Formula & Method & Remark & Predicted E$_g$ (Tauc) [eV] \\
\hline
amorphous Sb80Ge20 oxide & ML-r2SCAN with HSE06's shift & a learned potential made the glass; this method failed a lab check & 3.11 \\
Hf–Al–O–N glass (26.2 at.% Hf, 12.3 at.% Al, 42.4 at.% O and 19 at.% N) & ML-r2SCAN with HSE06's shift & a learned potential made the glass; this method failed a lab check & 3.84 \\
Si–Ta–O glass (24.4 at.% Si, 7.7 at.% Ta and 67.9 at.% O) & ML-r2SCAN with HSE06's shift & a learned potential made the glass; this method failed a lab check & 5.46 \\
amorphous Zn55Si30Co15 oxide & ML-r2SCAN with HSE06's shift & a learned potential made the glass; this method failed a lab check & 3.72 \\
amorphous Te73Sr27 oxide & ML-r2SCAN with HSE06's shift & a learned potential made the glass; this method failed a lab check & 3.77 \\
Sc–Zr–Hf–O glass (23.5 at.% Sc, 7.1 at.% Zr, 6.7 at.% Hf and 62.8 at.% O) & ML-r2SCAN with HSE06's shift & a learned potential made the glass; this method failed a lab check & 5.31 \\
Si–Mg–La–O–N glass (26.2 at.% Si, 8.5 at.% Mg, 5.6 at.% La, 40.6 at.% O and 19.1 at.% N) & ML-r2SCAN with HSE06's shift & a learned potential made the glass; this method failed a lab check & 5.19 \\
amorphous Ni76Hf24 oxide & ML-r2SCAN with HSE06's shift & a learned potential made the glass; this method failed a lab check & 4.33 \\